Estimates from a network trained on simulations for possibly hypothetical materials

With ML-HSE06, we obtain for a Cl atom occupying an O lattice site in tetragonal titanium tin oxide (TiSn2O4) (space group No. 135) (remark: further charges may be stable) a (+/0) charge transition level above the VBM of 1.39 eV. With ML-r²SCAN+rVV10, we obtain for orthorhombic ZnBr2·2H2O (space group No. 71) an electron effective mass m* of 0.37 m_0. With ML-r²SCAN+rVV10 with HSE06 band edges, we obtain for a Li atom occupying a Cd lattice site in tetragonal ordered Mg0.25Cd0.5Zn0.25Te (space group No. 82) (growth conditions most conducive to defect formation) (remark: further charges may be stable) a formation energy with the Fermi level at midgap of 0.12 eV. With ML-r²SCAN with HSE06 band edges, we obtain for TaPd3 on InP(001) (remark: this method failed a lab check) an electron barrier height of 0.40 eV. With ML-r²SCAN+rVV10, we obtain for tetragonal Zr2LaSiTe2 (space group No. 115) a plasma energy of 3.33 eV. Calculations on orthorhombic K2SnI4·H2O (space group No. 62) with ML-r2SCAN (remark: without LO-TO splitting) yield a highest phonon wavenumber at q = 0 (without LO–TO splitting) of 3468 1/cm. With ML-r²SCAN with HSE06's shift, we obtain for melt-quenched amorphous (La2O3)0.82(Ta2O5)0.14(Al2O3)0.04 (remark: a learned potential made the glass; this method failed a lab check) an estimated Tauc optical gap of 5.03 eV. Calculations on triclinic Ti5ReSb6Ru4Rh6Au6 (space group No. 1) with ML-r2SCAN yield an estimated energy band gap of 0.00 eV. Calculations on the (11-20) face of rhombohedral La8Sc2P5N5 (space group No. 160) with ML-r2SCAN yield an ionization energy of 3.23 eV. Calculations on the interface of Ba0.5Pb0.5TiO3 with SrSn0.75Ti0.25O3 grown on KNbO3(001) with an ML model of a dielectric-dependent hybrid + spin-orbit coupling (remark: this method failed a lab check) yield a valence-band edge of Ba0.5Pb0.5TiO3 above that of SrSn0.75Ti0.25O3 of 1.31 eV. Calculations on a-Co69Hf16B15 with ML-r2SCAN (remark: a learned potential made the glass) yield an energy of formation ΔEf of -0.09 eV per atom. With ML-r2SCAN, we obtain for the (100) surface of YAuGeS3 (space group Cmcm) a surface energy per unit area of 0.34 J/m2. With ML-r2SCAN, we obtain for gallium nitride (000-1) contacted by pentatitanium trisilicide an interfacial energy γ of 0.45 J/m2. With ML-r2SCAN, we obtain for the (01-12) face of rhombohedral TiSc3Re4 intermetallic (space group No. 166) a surface energy per unit area of 2.15 J/m2. Calculations on monoclinic lead tin oxide (Pb6SnO8) (space group No. 15) with ML-r2SCAN yield a mh* of 2.26 m_0. With ML-r²SCAN+rVV10, we obtain for melt-quenched amorphous (ZrO2)0.571(Al2O3)0.19(MgO)0.238 (remark: a learned potential made the glass) a density ρ of 4.44 g/cm^3. Calculations on hexagonal molybdenum ditelluride (0001) deposited on cubic strontium telluride (100) with ML-r²SCAN+rVV10 (remark: this method failed a lab check) yield an interface separation energy of 0.32 J/m2. With ML-r²SCAN+rVV10 with HSE06 band edges, we obtain for cubic aluminum(110)/cubic barium stannate (100) (remark: this method failed a lab check) an electron barrier height of -0.67 eV. Calculations on tetragonal Cs3Si2GeTe6 (space group No. 121) with ML-r2SCAN yield a bulk modulus B0 of 12.5 GPa. With ML-r2SCAN, we obtain for orthorhombic barium rhodium boride (Ba3Rh8B6) (space group No. 69) a shear elastic modulus of 79 GPa. Calculations on the interface of calcium stannate with LaAl0.5Ga0.5O3 grown on SrTi0.25Ge0.75O3(001) with an ML model of a dielectric-dependent hybrid + spin-orbit coupling (remark: this method failed a lab check) yield a conduction-band edge of LaAl0.5Ga0.5O3 above that of CaSnO3 of 1.17 eV. With ML-r2SCAN, we obtain for trigonal Pt3Zn2 intermetallic (space group No. 164) a shear elastic modulus of 66 GPa. With ML-r²SCAN+rVV10, we obtain for hexagonal niobium diselenide (0001) deposited on titanium disilicide (010) [Cmcm], coincidence cell 2 (remark: this method failed a lab check) an interface separation energy of 1.87 J/m2. Calculations on the (010) face of orthorhombic Ir6In5Sn intermetallic (space group No. 65) with ML-RPBE yield an Ead of H using RPBE of -0.48 eV.